# Machine-learning estimates for known or invented materials (not calculations)

ML-r²SCAN run on Li impurity in Cu at T = 650 K finished: free energy of solute segregation to grain boundaries = -0.2 eV
ML-r²SCAN run on Zr₃Zn₇Ir₂W₂ (space group I-42m) finished: formation enthalpy = -0.3 eV atom⁻¹
ML-r²SCAN run on Ca₂Te₃O₈(11-2) (space group C2/c), from the bulk band edges finished: ionisation energy = 6.4 eV
ML-HSE06 run on Ce₂Ag₂P₂PdO₁₁ (space group P-1) finished: predicted electronic band gap = 2.2 eV
ML-r²SCAN run on CuTe contact to InAlP₂(110) finished: interfacial energy per unit area (γ_int) = 0.5 J m⁻²
an ML model of a learned potential run on a-Ge₁₇Te₇₃S₁₀ finished: density = 5.2 g/cm3
ML-r2SCAN+rVV10 with HSE06 band edges run on Pd(111) in contact with corundum-type Al₂O₃(0001) finished: Schottky barrier height for electrons = 5.8 eV
ML-r²SCAN run on Ho₂InSe (space group P4/nmm) finished: bulk modulus B = 69 GPa
ML-r2SCAN and r2SCAN+rVV10 run on BiNbO₅ (space group P2₁/c) finished: ion-clamped dielectric constant = 5.8
ML-HSE06 + spin-orbit coupling run on In0.625Al0.375As/In0.5Al0.5As0.625Sb0.375 on InAs(001) (remark: this method failed a lab check) finished: CBO (second layer relative to the first layer) = 0.3 eV
ML-r2SCAN+rVV10 run on CuCdZnAlTe₄(101) (space group P-1), from the bulk band edges finished: ionisation energy = 5.1 eV
ML-r²SCAN run on LuLiO2 (space group P63/mmc) finished: predicted electronic band gap = 4.5 eV
ML-HSE06 run on K₉Ca₂U₃Sn₄S₁₈ (space group P1) finished: predicted electronic band gap = 1.9 eV
ML-r²SCAN run on LaS contact to AlGaN₂(000-1) finished: interfacial energy per unit area (γ_int) = 1.3 J m⁻²
ML-r2SCAN with HSE06 band edges run on Cu₂MgO₄ (space group I4₁/a), F replacing O (FO) (remark: further charges may be stable) finished: (+/0) charge transition level above the VBM = 1.6 eV
ML-r²SCAN run on FeCo₂Ni₃ (space group P2₁/m) finished: ωp = 6.1 eV